Machine-learning estimates, not calculations

* LaMg₂ (110) [Fd3̄m]/Ra (110) [Im3̄m] interface: ML-predicted r2SCAN+rVV10 work per unit area to separate the interface into two free surfaces 0.9 J m⁻²
* TiSi₂ (010) (C54 type)–CuPd (110) interface: ML-predicted r2SCAN+rVV10 (remark: this method has passed no lab check, and failed one on pairs that react) reversible work per unit area to separate the interface into two free surfaces 3.6 J m⁻²
* NdHg (100) [Pm3̄m]/LaRu₂ (100) [Fd3̄m] interface: ML-predicted r2SCAN+rVV10 work per unit area to separate the interface into two free surfaces 3.5 J m⁻²
* Cu (100) [Fm3̄m]/Ba₂Nb₅O₉ (001) [P4/mmm] interface: ML-predicted r2SCAN+rVV10 work per unit area to separate the interface into two free surfaces 1.5 J m⁻²